HoZr4Te8 in C2/m was studied in ML-r2SCAN, quasi-harmonic to first order, where its mean linear thermal expansion coefficient at 300 K from r2SCAN equals 12.3 ×10⁻⁶ K⁻¹.

monoclinic NbTeS4 in P21/c was studied in ML-r²SCAN, where its incompressibility equals 20.2 GPa.

The neutral oxygen vacancy (V(O)) in tetragonal Hf3Mg6Sc3Ni3P3O13 in P4/nmm (O-rich) was studied in ML-r²SCAN, where its formation energy E_f equals 6.36 eV.

Within ML-r²SCAN, orthorhombic V2Si3As in Cmcm is found to have a modulus of rigidity of 127 GPa.

Within ML-r2SCAN+rVV10 with HSE06 band edges, Pnma CaTiO3(010) covered by P21/c SrNb2O6(010) is found to have a valence band offset ΔEv (positive if lower in CaTiO3) of -0.40 eV.

Within ML-r2SCAN+U, monoclinic Ca2TiMoO6 in P21/c is found to have an effective hole mass of 5.0 mₑ.

Within ML-r²SCAN, hexagonal Ti3Mo2C3N2 in P63/mmc is found to have a formation enthalpy of -1.01 eV per atom.

Within ML-r2SCAN+rVV10, orthorhombic BaAg2GeS4 in Pmn21 is found to have a predicted Eg of 1.37 eV.

Nb12.7Ti12B7.8O67.5 glass was studied in ML-r2SCAN with HSE06's shift (remark: a learned potential made the glass; this method failed a lab check), where its predicted optical band gap Eg from the Tauc plot equals 4.16 eV.

amorphous Y83Sb17 oxide was studied in ML-r²SCAN (remark: a learned potential made the glass), where its static dielectric constant equals 17.9.

LaSrSn2 in Pmm2 was studied in ML-r²SCAN, where its predicted Eg equals 0.00 eV.

Within an ML model of a dielectric-dependent hybrid + spin-orbit coupling, AgTaO3/BaSnO3 on SrTiO3(001) (remark: this method failed a lab check) is found to have a valence band offset ΔEv (positive if lower in BaSnO3) of 1.15 eV.

tetragonal Sr2ZnGe2O7 in P-421m was studied in ML-r²SCAN, where its effective hole mass equals 4.3 mₑ.

Within ML-r2SCAN+rVV10 with HSE06 band edges, sulfur replacing selenium (S(Se)) in rhombohedral ScSiSe3 in R-3 (at the allowed chemical potentials that minimize its formation energy) (remark: further charges may be stable) is found to have an energy of defect formation with the Fermi level at the gap centre of 0.22 eV.

monoclinic Cu7Ir2Ga2 in C2/m was studied in ML-r²SCAN, where its Drude plasma energy ħΩ_p equals 4.72 eV.

Hf15.7Al12.1Sr11.4O60.9 glass was studied in ML-r2SCAN+rVV10 (remark: a learned potential made the glass), where its Young modulus equals 101 GPa.

The neutral rhodium vacancy (V(Rh)) in orthorhombic RhCu in Pnma (Rh-rich) was studied in ML-r²SCAN, where its formation energy E_f equals 1.25 eV.

Within ML-r2SCAN+rVV10, monoclinic Ba2S5 in C2/c is found to have a formation enthalpy of -1.47 eV per atom.

Within ML-r2SCAN+rVV10 with HSE06 band edges, P-3m1 La2O2S(0001) covered by P63mc GaN(11-20) is found to have a valence band offset ΔEv (positive if lower in La2O2S) of 0.58 eV.

Within ML-r2SCAN+rVV10, hexagonal GaTe in P-6m2 (remark: without LO-TO splitting) is found to have a highest-frequency Γ mode without LO–TO splitting of 276 cm-1.

AlP(001) covered by Ni2B was studied in ML-r2SCAN with HSE06 band edges (remark: this method failed a lab check), where its n-type SBH equals 0.78 eV.

orthorhombic K3CsP2O7 in C2221 (temp. 300 K) was studied in ML-r²SCAN, where its isotopically pure lattice thermal conductivity equals 0.60 W/mK.

Within ML-r2SCAN+rVV10, Nb14Mg12.3Si8.8O64.9 glass (remark: a learned potential made the glass) is found to have a mass density of 3.75 g/cm3.

Within ML-r2SCAN with HSE06 band edges, palladium replacing zinc (Pd(Zn)) in cubic ZnO in F-43m (at the allowed chemical potentials that minimize its formation energy) (remark: further charges may be stable) is found to have an energy of defect formation with the Fermi level at the gap centre of 2.21 eV.

Within ML-r2SCAN+rVV10, Hf26.7Al13.1O34.3N25.9 glass (remark: a learned potential made the glass) is found to have a mass density of 8.22 g/cm3.

single-layer MoSe2/ZrTe2 was studied in ML-r2SCAN+rVV10, where its unrelaxed work of separation W_sep equals 0.27 J/m2.

Within ML-r2SCAN, quasi-harmonic to first order, orthorhombic HgCu in Cmcm is found to have a mean linear thermal expansion coefficient at 300 K from r2SCAN of 25.5 ×10⁻⁶ K⁻¹.

Within ML-r²SCAN, hexagonal ScFe3N2 in P6/mmm is found to have a Drude plasma energy ħΩ_p of 2.21 eV.

β-Ga2O3(001) covered by Pd2Si was studied in ML-r²SCAN, where its interface energy E_int equals 1.21 J/m2.

Pa-3 MgTe2(100) on Pnma LaLuO3(001) was studied in ML-r2SCAN+rVV10 with HSE06 band edges, where its valence band offset ΔEv (positive if lower in LaLuO3) equals 1.95 eV.

P4/mbm Hf3Si2(111) on Cmce BaB2Se6(001) was studied in ML-r2SCAN+rVV10 with HSE06 band edges (remark: this method failed a lab check), where its n-type SBH equals 1.17 eV.

Within ML-r2SCAN+U, monoclinic Li2Ni2Mo3O12 in C2/c is found to have a predicted Eg of 3.45 eV.